ML estimates for known or invented materials (not first-principles results)

With ML-r2SCAN, we obtain for Y4Hf2TaNiAs5P [R3m] a Fermi-level spin polarization of -5 %. With ML-r²SCAN+rVV10, we obtain for HgH4TeO6 [Pna2_1] a pressure coefficient of the band gap dE_g/dP of 17 meV/GPa.